# Predictions of a model fitted to DFT for possibly hypothetical materials

When UPtSi (P4/nmm, no. 129) is calculated with ML-r²SCAN, the theoretical density is 13.2 g/cm3.

We ran ML-HSE06+D3 on CaGeAs$_{2}$ (C2/c, no. 15) and found that its theoretical density is 4.67 g/cm3.

When BiP (Fm-3m) is calculated with ML-r2SCAN+rVV10, the theoretical density is 7.98 g/cm3.

When LaAc$_{3}$Fe$_{2}$Ga$_{2}$O$_{12}$ (R32, no. 155) is calculated with ML-r²SCAN, the theoretical density is 8.45 g/cm3.

When Li$_{2}$Zr$_{3}$O$_{7}$ (P2$_{1}$/m, no. 11) is calculated with ML-HSE06, the theoretical density is 4.61 g/cm3.

When C$_{6}$H$_{9}$Br$_{3}$Ti$_{5}$S (Cc, no. 9) is calculated with ML-r2SCAN+rVV10, the theoretical density is 3.07 g/cm3.

When Yb2Re5P2Pd2Rh (Imm2) is calculated with ML-r²SCAN, the theoretical density is 14.0 g/cm3.

When Pt$_{3}$CuSn$_{4}$ (Cmmm, no. 65) is calculated with ML-r²SCAN, the theoretical density is 11.8 g/cm3.

When Al3Si (P63/mmc) is calculated with ML-LDA, the theoretical density is 3.00 g/cm3.

We ran ML-r2SCAN+rVV10 on Ca$_{2}$Ni$_{2}$Sb (Immm, no. 71) and found that its theoretical density is 5.27 g/cm3.

When K7OI4 (C2/m) is calculated with ML-r2SCAN+rVV10, the theoretical density is 2.72 g/cm3.

When Ba3O4F2 (Pmn21) is calculated with ML-r2SCAN+U, the theoretical density is 5.27 g/cm3.